Surrogate-model predictions

ML-HSE06 gives Ca at a site normally held by Hf and N at a site normally held by O side by side in HfO2 [Pca21] (remark: shallow levels aren't counted) a -2/-3 charge-state transition energy above the VBM of 2.55 eV.